In0.1875Al0.6875Ga0.125P/AlP heterostructure on a (001) GaAs substrate
functional: ML-HSE06 with spin–orbit coupling
remark: this method failed a lab check
hole barrier from the first layer into the second: 0.12 eV

In0.0625Al0.9375As/In0.625Al0.125Ga0.25As0.375P0.625 heterostructure on a (001) In0.125Ga0.875As substrate
functional: ML-HSE06 with spin–orbit coupling
remark: this method failed a lab check
hole barrier from the first layer into the second: -0.23 eV

AlN/Mg0.125Cd0.0625Zn0.8125O heterostructure on a (0001) AlN substrate
functional: ML-HSE06 with spin–orbit coupling
remark: this method failed a lab check
hole barrier from the first layer into the second: -0.81 eV

InP/In0.75Al0.125Ga0.125As on GaP0.5Sb0.5(001)
functional: ML-HSE06 with spin–orbit coupling
remark: this method failed a lab check
hole barrier from the first layer into the second: -0.48 eV

Si0.96875Sn0.03125/Si0.71875Ge0.28125 heterostructure on a (110) Ge substrate
functional: ML-HSE06 with spin–orbit coupling
remark: this method failed a lab check
hole barrier from the first layer into the second: -0.09 eV

In0.625Al0.0625Ga0.3125P/In0.5Al0.3125Ga0.1875P heterostructure on a (001) Al0.9375Ga0.0625As substrate
functional: ML-HSE06 with spin–orbit coupling
remark: this method failed a lab check
hole barrier from the first layer into the second: 0.18 eV

In0.1875Ga0.8125N/Al0.5Ga0.5N heterostructure on a (0001) GaN substrate
functional: ML-HSE06 with spin–orbit coupling
remark: this method failed a lab check
hole barrier from the first layer into the second: 0.56 eV

In0.8125Ga0.1875As/Cd0.5625Mg0.4375S0.5625Se0.4375 heterostructure on a (001) InP substrate
functional: ML-HSE06 with spin–orbit coupling
remark: this method failed a lab check
hole barrier from the first layer into the second: 1.53 eV

Hg0.125Zn0.4375Cd0.4375S0.4375Te0.5625/Zn0.3125Mg0.6875Te heterostructure on a (001) CdTe substrate
functional: ML-HSE06 with spin–orbit coupling
remark: this method failed a lab check
hole barrier from the first layer into the second: 0.39 eV

Ge0.875Sn0.125/Sn heterostructure on a (001) Si substrate
functional: ML-HSE06 with spin–orbit coupling
remark: this method failed a lab check
hole barrier from the first layer into the second: 0.20 eV

InAs0.625P0.375/GaAs0.375Sb0.625 on GaSb(110)
functional: ML-HSE06 with spin–orbit coupling
remark: this method failed a lab check
hole barrier from the first layer into the second: -0.58 eV

Cd0.125Mg0.875Te/MgSe0.125Te0.875 on CdTe(110)
functional: ML-HSE06 with spin–orbit coupling
remark: this method failed a lab check
hole barrier from the first layer into the second: 0.09 eV

Al0.8125Ga0.1875As0.5625P0.4375/Al0.6875Ga0.3125As heterostructure on a (110) GaAs substrate
functional: ML-HSE06 with spin–orbit coupling
remark: this method failed a lab check
hole barrier from the first layer into the second: -0.23 eV

GaAs0.1875Sb0.8125/Hg0.25Cd0.75S0.8125Te0.1875 heterostructure on a (001) InP substrate
functional: ML-HSE06 with spin–orbit coupling
remark: this method failed a lab check
hole barrier from the first layer into the second: 1.28 eV

InP0.5Sb0.5/AlAs0.125Sb0.875 heterostructure on a (001) GaAs substrate
functional: ML-HSE06 with spin–orbit coupling
remark: this method failed a lab check
hole barrier from the first layer into the second: 0.15 eV

In0.125Al0.5625Ga0.3125N/In0.0625Al0.1875Ga0.75N heterostructure on a (10−10) GaN substrate
functional: ML-HSE06 with spin–orbit coupling
remark: this method failed a lab check
hole barrier from the first layer into the second: -0.19 eV

In0.625Ga0.375As0.8125P0.1875/In0.5625Ga0.4375As heterostructure on a (001) InP substrate
functional: ML-HSE06 with spin–orbit coupling
remark: this method failed a lab check
hole barrier from the first layer into the second: -0.06 eV

In0.3125Al0.6875As0.3125P0.6875/ZnS0.25Se0.75 heterostructure on a (110) GaAs substrate
functional: ML-HSE06 with spin–orbit coupling
remark: this method failed a lab check
hole barrier from the first layer into the second: 0.49 eV

MgSe/Si heterostructure on a (001) Si0.875Ge0.125 substrate
functional: ML-HSE06 with spin–orbit coupling
remark: this method failed a lab check
hole barrier from the first layer into the second: -1.39 eV

Zn0.5Cd0.5Se/GaSb on In0.375Al0.625As(001)
functional: ML-HSE06 with spin–orbit coupling
remark: this method failed a lab check
hole barrier from the first layer into the second: -1.73 eV

Si0.0625Ge0.9375/Si0.03125Ge0.96875 heterostructure on a (001) Si0.5Ge0.5 substrate
functional: ML-HSE06 with spin–orbit coupling
remark: this method failed a lab check
hole barrier from the first layer into the second: -0.03 eV

Zn0.125Mg0.875S0.75Te0.25/Al0.0625Ga0.9375As0.875Sb0.125 on Ge(110)
functional: ML-HSE06 with spin–orbit coupling
remark: this method failed a lab check
hole barrier from the first layer into the second: -1.43 eV

InAs0.5P0.3125Sb0.1875/In0.4375Al0.5625As0.75Sb0.25 heterostructure on a (001) InP substrate
functional: ML-HSE06 with spin–orbit coupling
remark: this method failed a lab check
hole barrier from the first layer into the second: 0.22 eV

Al0.0625Ga0.9375As0.8125Sb0.1875/In0.8125Ga0.1875P on InP(001)
functional: ML-HSE06 with spin–orbit coupling
remark: this method failed a lab check
hole barrier from the first layer into the second: 0.62 eV

In0.9375Al0.0625As0.5625P0.4375/In0.5625Al0.4375P heterostructure on a (001) InP substrate
functional: ML-HSE06 with spin–orbit coupling
remark: this method failed a lab check
hole barrier from the first layer into the second: 0.38 eV

Si0.65625Ge0.34375/Si0.59375Ge0.40625 heterostructure on a (001) InP substrate
functional: ML-HSE06 with spin–orbit coupling
remark: this method failed a lab check
hole barrier from the first layer into the second: -0.03 eV

GaAs0.0625Sb0.9375/AlAs0.9375P0.0625 heterostructure on a (001) InP substrate
functional: ML-HSE06 with spin–orbit coupling
remark: this method failed a lab check
hole barrier from the first layer into the second: 1.26 eV

AlAs0.875P0.125/In0.125Ga0.875As0.125Sb0.875 heterostructure on a (001) GaAs substrate
functional: ML-HSE06 with spin–orbit coupling
remark: this method failed a lab check
hole barrier from the first layer into the second: -1.73 eV

In0.375Al0.625P/GaAs0.75Sb0.25 on GaAs(001)
functional: ML-HSE06 with spin–orbit coupling
remark: this method failed a lab check
hole barrier from the first layer into the second: -1.20 eV

Hg0.5625Cd0.4375Te/Zn0.1875Mg0.8125Te on CdTe(001)
functional: ML-HSE06 with spin–orbit coupling
remark: this method failed a lab check
hole barrier from the first layer into the second: 0.77 eV

In0.1875Al0.25Ga0.5625As/MgS0.75Te0.25 heterostructure on a (001) AlAs0.75Sb0.25 substrate
functional: ML-HSE06 with spin–orbit coupling
remark: this method failed a lab check
hole barrier from the first layer into the second: 1.18 eV

In0.75Ga0.25As/GaAs0.625Sb0.375 on InP(001)
functional: ML-HSE06 with spin–orbit coupling
remark: this method failed a lab check
hole barrier from the first layer into the second: -0.28 eV